LiMgB5O9 [P21/c] | ML-r2SCAN + spin-orbit coupling | valence spin splitting coefficient α 0.0000 eV Å
H13C13SeN2ClO2 [P-1] | ML-r2SCAN + spin-orbit coupling | r2SCAN gap with the coupling 2.12 eV
Ba3Y2Se6 [P-4m2] | ML-r2SCAN+rVV10 | longitudinal sound speed 3.83 km/s
Ca2NiZn [R3m] | ML-r2SCAN+rVV10 | interband ε2 (0.75 eV) 28.9